Estimated by a model fitted to DFT

When the complex formed by a Mg-for-C substitution and a Cu interstitial defect in zincblende SiC is calculated with ML-HSE06, the binding energy (positive if they attract) (Mg_C(-2) + Cu_i(+1) → Mg_C–Cu_i(-1)) is 1.81 eV.

We ran estimated HSE06 on S on O's site next to interstitial K in HfO2 [Pca21] (remark: shallow levels aren't counted) and found that its transition level below conduction band (-2/-3) is 0.11 eV.